Surrogate-model predictions

wurtzite zinc monoxide, Al-Sc pair (Al_Zn–Sc_Zn) by ML-estimated HSE06 => pairing energy for (Al_Zn-Sc_Zn)⁺² from Al_Zn⁺¹ + Sc_Zn⁺¹ (positive = bound) -0.45 eV
monoclinic hafnium(IV) oxide, Se-Ti pair (Se_O–Ti_Hf) by ML-estimated HSE06 => pairing energy for neutral defects (positive = bound) 0.75 eV
diamond cubic elemental silicon [Fd-3m], B-Ga pair (B_Si–Ga_Si) by ML-predicted HSE06 => pairing energy for (B_Si-Ga_Si)⁻¹ from B_Si⁻¹ + Ga_Si⁻¹ + h⁺ (positive = bound) -0.02 eV
monoclinic gallium sesquioxide, vacancy-C pair (Va_O–C_i) by ML-estimated HSE06 => pairing energy for EF at midgap (positive = bound) -0.06 eV
3C-carborundum [F-43m], C-Ti pair (C_Si–Ti_C) by ML-estimated HSE06 => pairing energy for (C_Si-Ti_C)⁺¹ from C_Si⁰ + Ti_C⁺¹ (positive = bound) 2.13 eV
wurtzite AlN [P63mc], Mg on Al's site next to Mn on Al's site by ML-predicted HSE06 => pairing energy for neutral defects (positive = bound) 1.33 eV
wurtzite GaN [P63mc], vacancy of N next to interstitial F by estimated HSE06 => pairing energy for (Va_N-F_i)⁰ from Va_N⁺¹ + F_i⁻¹ (positive = bound) 1.72 eV
theta-aluminum(III) oxide, C-Mn pair (C_i–Mn_i) by ML-estimated HSE06 => pairing energy for (C_i-Mn_i)⁰ from C_i⁰ + Mn_i⁰ (positive = bound) 1.74 eV